A cesium antisite on the silicon site in In5Cs9Si7O26 in R3, #146 was studied in ML-r2SCAN with HSE06 band edges (remark: further charges may be stable), where its trap level Et − Ev (0/−1) equals 1.93 eV.

Within ML-r2SCAN with HSE06 band edges, Li on Cd's site in CdGaPS in R3m (remark: further charges may be stable) is found to have a trap level Et − Ev (0/−1) of 0.28 eV.

A missing oxygen atom in NbCu3Se2O2 in Cmm2, #35 was studied in ML-HSE06 hybrid DFT (remark: further charges may be stable), where its trap level Et − Ev (0/−1) equals 1.80 eV.

Within ML-HSE06 hybrid DFT, a substitutional phosphorus impurity at the oxygen site in Y3O4Br in Cmcm, #63 (remark: further charges may be stable) is found to have a trap level Et − Ev (0/−1) of 3.27 eV.

A missing cesium atom in CsBa(N3)3·H2O in P-1, #2 was studied in ML-r2SCAN with HSE06 band edges (remark: further charges may be stable), where its trap level Et − Ev (0/−1) equals 1.57 eV.

Al on Zn's site in Rb2ZnH4 in Pnma was studied in ML-DD-RSH-CAM (remark: further charges may be stable), where its trap level Et − Ev (0/−1) equals 5.58 eV.

Within ML-HSE06 hybrid DFT, I on O's site in Pd(NO3)2 in P21/c (remark: further charges may be stable) is found to have a trap level Et − Ev (0/−1) of 2.34 eV.

A substitutional carbon impurity at the sulfur site in InCd2AgS4 in I-42m, #121 was studied in ML-r2SCAN+rVV10 with HSE06 band edges (remark: further charges may be stable), where its trap level Et − Ev (0/−1) equals 1.17 eV.

I on O's site in Cs3Y(PO4)2 in P21 was studied in ML-r2SCAN with HSE06 band edges (remark: further charges may be stable), where its trap level Et − Ev (0/−1) equals 3.85 eV.

A substitutional platinum impurity at the silicon site in TiFe2Si in Fm-3m, #225 was studied in ML-r2SCAN with HSE06 band edges (remark: further charges may be stable), where its trap level Et − Ev (0/−1) equals 1.18 eV.

Within ML-r2SCAN with HSE06 band edges, Sc vacancy in AgScSnS3 in Cmcm (remark: further charges may be stable) is found to have a trap level Et − Ev (0/−1) of 0.05 eV.

A substitutional lithium impurity at the calcium site in Ga14Ca3O24 in Cm, #8 was studied in ML-HSE06 hybrid DFT (remark: further charges may be stable), where its trap level Et − Ev (0/−1) equals 0.86 eV.

A substitutional nitrogen impurity at the sulfur site in VS4 (vanadium tetrasulfide) in C2/c, #15 was studied in ML-HSE06 hybrid DFT (remark: further charges may be stable), where its trap level Et − Ev (0/−1) equals 0.99 eV.

A substitutional lithium impurity at the mercury site in Hg2MgSe3 in Imm2, #44 was studied in ML-r2SCAN+rVV10 with HSE06 band edges (remark: further charges may be stable), where its trap level Et − Ev (0/−1) equals 0.02 eV.

A substitutional manganese impurity at the tin site in Sn2O(CN2) (tin(II) oxide carbodiimide) in Pccn, #56 was studied in ML-HSE06 hybrid DFT (remark: further charges may be stable), where its trap level Et − Ev (0/−1) equals 1.86 eV.

A missing fluorine atom in ZnBa2O2F2 in Cmce, #64 was studied in ML-HSE06 hybrid DFT (remark: further charges may be stable), where its trap level Et − Ev (0/−1) equals 3.52 eV.